Estimates for ideal, clean interfaces

| Formula | Theory | Remark | Work of separation [J/m²] |
|---|---|---|---|
| I4/mcm Ni2B(101) on Fd-3m TiW(100) [bcc (100)] | estimated r²SCAN+rVV10 | - | 5.16 |
| cubic CdSe (110) on hexagonal CrSi2 (10-10) | estimated r²SCAN+rVV10 | - | 1.59 |
| I41/a CaZnF4(001) on R-3m Bi2Te3(0001) | estimated r²SCAN+rVV10 | - | 0.28 |
| interface between Sc (0001) and GaPO4 (01−12) (berlinite type) | estimated r²SCAN+rVV10 | this method failed a lab check: a work of adhesion's change between two substrates | 2.92 |